Predictions of a model fitted to DFT:

Calculations on Cd and P on each other's sites in CdP4O11 (space group P-1, No. 2) (charge: 0) with ML-DFT (r2SCAN) yield a close anti-site pair energy of 4.45 eV.
Calculations on Al and Ta on each other's sites in Ta3Al2Pt (space group P1) (charge: 0) with ML-DFT (r2SCAN) yield a close anti-site pair energy of 1.02 eV.
Calculations on amorphous Ni65Zr20Te15 with ML-DFT (r2SCAN) (remark: a learned potential made the glass; the modulus is about 15% above a fully relaxed glass's) yield a tensile modulus of 89 GPa.
Calculations on GdCaPd (space group Pnma, No. 62) with ML-DFT (r2SCAN) yield a ΔH_f of -0.55 eV/atom.
Calculations on CuC6N2H4SI (space group Ima2, No. 46) with ML-r²SCAN and r²SCAN+rVV10 yield a clamped-ion dielectric permittivity ε(∞) of 4.57.
Calculations on BaLaAuSe2S (space group Cmcm, No. 63) with ML-r²SCAN+rVV10 yield an effective mass of holes of 0.84 mₑ.
With ML-DFT (r2SCAN), we obtain for LaAgCu2Zn (space group I-4m2, No. 119) a ΔH_f of -0.17 eV/atom.
Calculations on amorphous Ge0.84Ti0.16O1.357N0.429 with ML-DFT (r2SCAN) (remark: a learned potential made the glass) yield a predicted E_g (with band tails) of 2.37 eV.
With ML-r²SCAN+rVV10, we obtain for TlInCl2 (space group P4mm, No. 99) a ΔH_f of -1.07 eV/atom.
With ML-r²SCAN+rVV10, we obtain for amorphous Si51Mo27La22 oxynitride with 10% N (remark: a learned potential made the glass) a tensile modulus of 73 GPa.
With ML-r²SCAN+rVV10, we obtain for a-Zr-Hf-W-La-O-N (cation ratio Zr:Hf:W:La = 36:24:22:18, N/(N+O) = 0.11) (remark: a learned potential made the glass) a formation energy E_f of -3.14 eV/atom.
With ML-DFT (r2SCAN), we obtain for SrSb4Se4 (space group P-3m1) a ΔH_f of -0.65 eV/atom.
With ML-DFT (r2SCAN), we obtain for NaBaBiWO6 (space group P21/m) a r2SCAN electronic dielectric constant of 4.25.
With ML-DFT (r2SCAN), we obtain for MgAg3Al3 (space group P-3m1, No. 164) a predicted energy gap of 0.00 eV.
With ML-DFT (r2SCAN), we obtain for Co5InSe (space group P4/mmm) a ΔH_f of 0.14 eV/atom.
With ML-r²SCAN+rVV10, we obtain for the neutral Ag vacancy (VAg) in Ag2Ga2TeS3 (space group C2, No. 5) (Ag-rich conditions) a formation enthalpy of 0.78 eV.